ML estimates for possibly hypothetical materials (not calculations)

ML-HSE06 with spin–orbit coupling run on junction between AlP and AlxGa1−xAs (x = 0.3125) (substrate: ZnSe(001)) (remark: this method failed a lab check) finished: Ev(AlP) - Ev(Al0.3125Ga0.6875As) = -0.77 eV
ML-HSE06 with spin–orbit coupling run on In0.75Al0.25As/GaP0.0625Sb0.9375 on In0.75Ga0.25As(110) (remark: this method failed a lab check) finished: Ev(In0.75Al0.25As) - Ev(GaP0.0625Sb0.9375) = -0.82 eV